compound; symmetry; case; theory; surface energy σ [J m⁻²]
MgV3O4; Pm-3m; (221) surface; ML-r2SCAN+U; 1.89
WRh9Ga2(105) surface; P4/mmm; -; ML-r²SCAN; 2.18
RhPd2Al4(201) surface; Cmmm; -; ML-r²SCAN; 1.53
YCuTe2(01-13) surface; P3m1; -; ML-r²SCAN; 0.37
ScTa4B6; Cmmm; (010) surface; ML-r²SCAN; 3.22
Mg7CdZn16Te24(011) surface; Pm; -; ML-r²SCAN; 0.30
Pr4Zn3Si5; P-6m2; (30-31) surface; ML-r²SCAN; 1.19
Rb3InBi2(141) surface; Ibam; -; ML-r2SCAN+rVV10; 0.27